ML-r2SCAN gives MoO<sub>6</sub>Sr<sub>3</sub> (P2<sub>1</sub>/c, No. 14) a hole effective mass m<sub>p</sub>* of 5.9 mₑ. ML-r2SCAN+rVV10 with HSE06 band edges gives the LaGaO<sub>3</sub>(010)–Sb(0001) interface a Schottky barrier Φ<sub>n</sub> of 2.36 eV. ML-r2SCAN+rVV10 predicts that bilayer HgCdAsBr (remark: this method failed a lab check) has an interfacial work of separation of 0.356 J/m^2. an ML model of a learned potential gives a-Te<sub>78</sub>As<sub>12</sub>Sb<sub>10</sub> a ρ of 5.86 g/cm^3. ML-r2SCAN+U predicts that F<sub>4</sub>Fe<sub>3</sub>InO<sub>4</sub> (P4/nmm, No. 129) has a formation energy per atom of -2.16 eV atom⁻¹. ML-r2SCAN, quasi-harmonic to first order gives AgBa<sub>2</sub>O<sub>6</sub>Re (I4/m, No. 87) a direction-averaged linear expansion coefficient α<sub>L</sub>(300 K) computed with the r2SCAN functional of 13.1 ppm/K. ML-r2SCAN with HSE06's shift predicts that a-TiO<sub>2</sub>-HfO<sub>2</sub> (molar ratio 67:33) (remark: a learned potential made the glass; this method failed a lab check) has an estimated Tauc gap of 4.11 eV. an ML model of a learned potential gives amorphous Ge13Sb17S70 a ρ of 3.10 g/cm^3.